P63/mmc AuSn(10-11) on P-3m1 BaMg2P2(10-11) by ML-r2SCAN+rVV10 with HSE06 band edges (remark: this method failed a lab check) → barrier height ΦBn 0.66 eV
TiAl(101) on HfSiO4(101) (zircon structure) by ML-r2SCAN+rVV10 (remark: this method failed a lab check) → interfacial cleavage energy 1.59 J m⁻²